Machine-learning estimates, not calculations

Calculations on Mn_{i} diffusion in SiC (P63mc) (4H, singly negative) with ML-r2SCAN yield a migration barrier of 2.37 eV.